Output of a DFT surrogate for known or invented materials (not simulated directly):

compound & space group & case & functional & heat of solution with respect to the pure elemental solute [eV] \\
\hline
fcc copper & - & dilute Pt impurity & ML-r²SCAN & -0.59 \\
titanium & P63/mmc & dilute La impurity & ML-r²SCAN & 1.86 \\
hafnium & P63/mmc & dilute Ga impurity & ML-r²SCAN & -0.61 \\
bcc technetium & - & dilute Co impurity & ML-r²SCAN & 0.24 \\